Estimates for ideal, clean interfaces

When P-3m1 La2O3(0001) on F-43m BAs(111)B is calculated with estimated r²SCAN+rVV10, the work of separation per unit area is 1.35 J/m².

When a ScRh₃(111)/BaO(100) stack is calculated with estimated r²SCAN+rVV10 (remark: this method failed a lab check: work of separation), the work of separation per unit area is 1.21 J/m².

We ran estimated r²SCAN+rVV10 on a RuO₂(101)/Pt(110) stack and found that its work of separation per unit area is 2.21 J/m².

When a Bi₂OS₂(001)/TiO₂(110) [P4₂/mnm] stack is calculated with estimated r²SCAN+rVV10, the work of separation per unit area is 0.47 J/m².

We ran estimated r²SCAN+rVV10 on a MoP(101̄0)/Nb₂GaC(0001) stack and found that its work of separation per unit area is 4.66 J/m².

When Ag(111) on Nb2O5(100) (B-type pentoxide structure) is calculated with estimated r²SCAN+rVV10 (remark: this method failed a lab check: a work of adhesion's change between two substrates), the interface separation energy is 0.75 J/m².

When Fm-3m NbN(100) on R-3c Al2O3(01-12) is calculated with estimated r²SCAN+rVV10 (remark: this method failed a lab check: work of separation), the work of separation per unit area is 1.17 J/m².

We ran estimated r²SCAN+rVV10 on a LiNbO₃(112̄0)/Zn₂V₂O₇(111) stack and found that its work of separation per unit area is 1.63 J/m².

When a Ti₃O(0001)/Nb(110) stack is calculated with estimated r²SCAN+rVV10, the work of separation per unit area is 4.39 J/m².

We ran estimated r²SCAN+rVV10 on a MgO₂H₂(0001)/Na₃Sb(101̄0) stack and found that its work of separation per unit area is 0.39 J/m².

We ran estimated r²SCAN+rVV10 on the Al-terminated Ta₂AlC(0001)–Mg(0001) interface (remark: this method has passed no lab check, and failed one on pairs that react) and found that its interface separation energy is 1.81 J/m².

When an Au(111)/Zr₂InN(0001) stack is calculated with estimated r²SCAN+rVV10, the work of separation per unit area is 3.77 J/m².

We ran estimated r²SCAN+rVV10 on a tetragonal YSi₂(001)/Cu₂HgGeS₄(110) stack (remark: this method failed a lab check: work of separation) and found that its work of separation per unit area is 1.25 J/m².

We ran estimated r²SCAN+rVV10 on a LaPt₂(110)/Zr₃Si(110) stack and found that its work of separation per unit area is 3.83 J/m².

We ran estimated r²SCAN+rVV10 on a TiSi₂(021) [Cmcm]/Nb₃Pt(110) stack and found that its work of separation per unit area is 4.39 J/m².

When a NiGe(011)/Na(100) stack is calculated with estimated r²SCAN+rVV10, the work of separation per unit area is 1.42 J/m².

We ran estimated r²SCAN+rVV10 on a Ho(0001)/Ta₂C(101̄0) stack and found that its work of separation per unit area is 4.47 J/m².

We ran estimated r²SCAN+rVV10 on a Sc₂O₂S(0001)/OsAs₂(010) stack and found that its work of separation per unit area is 0.44 J/m².

We ran estimated r²SCAN+rVV10 on a PdTe₂(0001)/ZrS₃(001) stack (remark: this method failed a lab check: work of separation) and found that its work of separation per unit area is 0.32 J/m².

We ran estimated r²SCAN+rVV10 on a Rh(110)/Ba₃SnO(100) stack and found that its work of separation per unit area is 2.74 J/m².

When Sr(111) on Zr-ended ZrB2(0001) (aluminium diboride structure) is calculated with estimated r²SCAN+rVV10 (remark: this method has passed no lab check, and failed one on pairs that react), the interface separation energy is 1.73 J/m².

We ran estimated r²SCAN+rVV10 on a Cr(110)/BaMoO₃(100) stack and found that its work of separation per unit area is 3.13 J/m².

We ran estimated r²SCAN+rVV10 on Fm-3m AgBr(100) on P4/nmm AgLaOS(001) and found that its work of separation per unit area is 0.99 J/m².

When a ScNbO₄(010)/BeSe(110) stack is calculated with estimated r²SCAN+rVV10, the work of separation per unit area is 0.9 J/m².

When a Re(101̄0)/As₂Te₃(001) stack is calculated with estimated r²SCAN+rVV10 (remark: this method failed a lab check: work of separation), the work of separation per unit area is 2.96 J/m².

We ran estimated r²SCAN+rVV10 on an YH₂(110)/PbSb₂O₆(101̄2) stack (remark: this method failed a lab check: work of separation) and found that its work of separation per unit area is 3.1 J/m².

We ran estimated r²SCAN+rVV10 on P63/mmc Pt2B(0001) on Fdd2 Ag2O3(010) (remark: this method failed a lab check: work of separation) and found that its work of separation per unit area is 3 J/m².

We ran estimated r²SCAN+rVV10 on a Ti₃AlC(100)/TaB₂(101̄1) stack and found that its work of separation per unit area is 3.4 J/m².

We ran estimated r²SCAN+rVV10 on V(110) on TiSi2(010) (C54 structure) (remark: this method has passed no lab check, and failed one on pairs that react) and found that its interface separation energy is 4.45 J/m².

We ran estimated r²SCAN+rVV10 on a LaNi₂(100)/Ba₂ZnSb₂(010) stack (remark: this method failed a lab check: work of separation) and found that its work of separation per unit area is 1.43 J/m².

When a SrSe(100)/BaAu₂P₄(001) stack is calculated with estimated r²SCAN+rVV10, the work of separation per unit area is 0.55 J/m².

We ran estimated r²SCAN+rVV10 on R-3m Sb2Te3(0001) on Fm-3m CdF2(111) and found that its work of separation per unit area is 0.29 J/m².